| crystal | space group | method | onset of direct absorption at 10 per μm [eV] |
|---|---|---|---|
| orthorhombic Tl4H7GaO8 | #72 | ML-r2SCAN+rVV10 shifted to the HSE06 gap | 4.13 |
| triclinic Ba2Sr2BeO5 | #2 | ML-r2SCAN shifted to the HSE06 gap | 5.49 |
| monoclinic K2AcYHf3S13 | #9 | ML-r2SCAN+rVV10 shifted to the HSE06 gap | 3.33 |
| rhombohedral MnCl2 | #166 | ML-r2SCAN+U+rVV10 shifted to the HSE06 gap | 6.15 |
| trigonal Sr3CaP2N6 | #164 | ML-r2SCAN shifted to the HSE06 gap | 4.43 |
| triclinic Cu4GeSi2S7 | #1 | ML-r2SCAN shifted to the HSE06 gap | 2.68 |
| LiBrO3 | R3c | ML-r2SCAN shifted to the HSE06 gap | 6.16 |
| orthorhombic FrLiBaF4 | #63 | ML-r2SCAN shifted to the HSE06 gap | 9.14 |
| orthorhombic Cs2CuTcS4 | #70 | ML-r2SCAN+rVV10 shifted to the HSE06 gap | 1.90 |
| LiVCoAl | F-43m | ML-r2SCAN shifted to the HSE06 gap | 1.35 |
| rhombohedral SnSSe3 | #148 | ML-r2SCAN+rVV10 shifted to the HSE06 gap | 1.60 |
| Na2BaThF8 | I-4m2 | ML-r2SCAN shifted to the HSE06 gap | 9.53 |
| orthorhombic Rb2CuClF3 | #41 | ML-r2SCAN shifted to the HSE06 gap | 4.84 |
| orthorhombic C4H7BO8 | #72 | ML-r2SCAN+rVV10 shifted to the HSE06 gap | 7.03 |
| C26H28CoTa6O8 | P-1 | ML-r2SCAN+rVV10 shifted to the HSE06 gap | 3.84 |
| tetragonal AgAsH2S4 | #139 | ML-r2SCAN shifted to the HSE06 gap | 2.62 |
| rhombohedral RbNaBSb | #160 | ML-r2SCAN shifted to the HSE06 gap+SOC | 2.31 |
| monoclinic YMnSiNiF12 | #8 | ML-r2SCAN+U shifted to the HSE06 gap | 5.33 |
| rhombohedral Rb2K2IrO4 | #160 | ML-r2SCAN shifted to the HSE06 gap | 3.31 |
| orthorhombic K2AgGaSb2 | #72 | ML-r2SCAN+rVV10 shifted to the HSE06 gap | 1.66 |
| ScBi2O4Br | P4/mmm | ML-r2SCAN shifted to the HSE06 gap | 4.15 |
| monoclinic KS2O3 | #9 | ML-r2SCAN shifted to the HSE06 gap | 5.31 |
| hexagonal Y(OH)2Cl | #186 | ML-r2SCAN+rVV10 shifted to the HSE06 gap | 7.36 |
| rhombohedral K2Ra6SiRh2O14 | #167 | ML-r2SCAN shifted to the HSE06 gap | 1.49 |
| monoclinic Sc2V4O9 | #13 | ML-r2SCAN+U shifted to the HSE06 gap | 2.82 |
| TeHf2F6 | C2/c | ML-r2SCAN+rVV10 shifted to the HSE06 gap | 3.46 |
| monoclinic Rb4LuScAg2F12 | #7 | ML-r2SCAN shifted to the HSE06 gap | 7.43 |
| AgMnTe2O7 | P1 | ML-r2SCAN+U shifted to the HSE06 gap | 2.83 |
| monoclinic InPaS2Cl | #11 | ML-r2SCAN+rVV10 shifted to the HSE06 gap | 3.21 |
| monoclinic Na3SnH7 | #12 | ML-r2SCAN shifted to the HSE06 gap | 4.67 |
| triclinic Y3SbO7 | #2 | ML-r2SCAN shifted to the HSE06 gap | 5.94 |
| cubic RbK2Bi | #225 | ML-r2SCAN+rVV10 shifted to the HSE06 gap | 1.97 |